Estimated by a model fitted to DFT

ML-predicted r2SCAN+rVV10 gives the Ti₅Te₄ (100)/MnIr (112) interface an interfacial work of separation of 2 J/m^2.
ML-predicted r2SCAN+rVV10 predicts that the PaAs₂ (001)/Ta₂C (0001) interface has an interfacial work of separation of 3.4 J/m^2.
ML-predicted r2SCAN+rVV10 gives the Nb₆C₅ (111̄)/ThTe (111) interface an interfacial work of separation of 3 J/m^2.
ML-predicted r2SCAN+rVV10 predicts that P-3m1 Mg3Sb2(10-11) on R-3m RbPrSe2(10-11) has an interfacial work of separation of 0.6 J/m^2.
ML-predicted r2SCAN+rVV10 predicts that the ZrC (100)/LaSn₃ (100) interface has an interfacial work of separation of 2.2 J/m^2.
ML-predicted r2SCAN+rVV10 predicts that the CaAg (001)/CuAl₂ (101) interface has an interfacial work of separation of 1.9 J/m^2.
ML-predicted r2SCAN+rVV10 predicts that the Co₂FeAl (111)/Ti₂GaC (0001) interface has an interfacial work of separation of 4.7 J/m^2.
ML-predicted r2SCAN+rVV10 predicts that Cmcm ScSi(010) on Fd-3m NdMg2(111) has an interfacial work of separation of 1.8 J/m^2.
ML-predicted r2SCAN+rVV10 predicts that the Ho (0001)/Ti₃SiC₂ (0001) interface has an interfacial work of separation of 3.8 J/m^2.
ML-predicted r2SCAN+rVV10 predicts that the CuS₂ (100)/Pb₂OClF (010) interface (remark: this method failed a lab check: work of separation) has an interfacial work of separation of 0.4 J/m^2.
ML-predicted r2SCAN+rVV10 predicts that the Ni₅Ge₃ (100)/AuSn₄ (010) interface has an interfacial work of separation of 2.4 J/m^2.
ML-predicted r2SCAN+rVV10 predicts that Co(0001) on TiSi-ended Ti5Si3(10−11) (Mn5Si3 structure) (remark: this method has passed no lab check, and failed one on pairs that react) has an interfacial work of separation of 3.8 J/m^2.